Predictions of a model fitted to DFT for real and hypothetical materials.

## MgNbSn (21-30) in P6/m, hexagonal
an ML model of the study of adsorption in HSE06+D4 (starting from r2SCAN's structures) results
adsorption energy ΔE_H calculated with HSE06+D4: -1.0 eV

## MgCN2 (110) in I-42d, tetragonal
an ML model of the study of adsorption in HSE06+D4 (starting from r2SCAN's structures) results
adsorption energy ΔE_S calculated with HSE06+D4: 0.9 eV

## WSb2 (001) in C2/m, monoclinic
an ML model of the study of adsorption in HSE06+D4 (starting from r2SCAN's structures) results
adsorption energy ΔE_H calculated with HSE06+D4: -0.4 eV

## MgSnSb2 (110) in I-42d, tetragonal
an ML model of the study of adsorption in HSE06 (starting from r2SCAN's structures) results
hybrid-DFT (HSE06) adsorption energy for *H: 0.1 eV